an ML model of a learned potential predicts that amorphous Si0.53Al0.42Ti0.05O1.09N0.467 has a mass per unit volume of 2.77 g cm⁻³.

an ML model of a learned potential predicts that amorphous Sb18Se50Te32 has a mass per unit volume of 5.27 g cm⁻³.

an ML model of a learned potential predicts that amorphous Si98Al2 oxynitride with 37% N has a mass per unit volume of 2.60 g cm⁻³.

an ML model of a learned potential predicts that amorphous Ge18Te82 has a mass per unit volume of 5.43 g cm⁻³.

an ML model of a learned potential gives amorphous As14Te57Se29 a mass per unit volume of 5.24 g cm⁻³.

an ML model of a learned potential gives amorphous Si27As5Te51Se17 a mass per unit volume of 4.14 g cm⁻³.

an ML model of a learned potential gives amorphous Si0.46Y0.32Al0.22O1.034N0.464 a mass per unit volume of 3.68 g cm⁻³.

an ML model of a learned potential gives amorphous Au61Si39 oxynitride with 17% N a mass per unit volume of 4.46 g cm⁻³.

an ML model of a learned potential predicts that amorphous 63.9MgO-27.9Al2O3-8.2Sc2O3 (mol%) has a mass per unit volume of 3.05 g cm⁻³.

an ML model of a learned potential gives amorphous Si63Sr25Ti12 oxynitride with 12% N a mass per unit volume of 3.10 g cm⁻³.

an ML model of a learned potential gives amorphous As50Al28Sr22 oxide a mass per unit volume of 3.67 g cm⁻³.

an ML model of a learned potential predicts that amorphous Sb16Si30As12Se42 has a mass per unit volume of 3.94 g cm⁻³.

an ML model of a learned potential gives amorphous 54Al2O3·46Ga2O3 a mass per unit volume of 3.61 g cm⁻³.

an ML model of a learned potential gives amorphous Si25Al6Te69 a mass per unit volume of 4.38 g cm⁻³.

an ML model of a learned potential gives amorphous 89.5SiO2-6.1Y2O3-4.4La2O3 (mol%) a mass per unit volume of 2.82 g cm⁻³.

an ML model of a learned potential gives amorphous Al33Ge6S35Se26 a mass per unit volume of 3.04 g cm⁻³.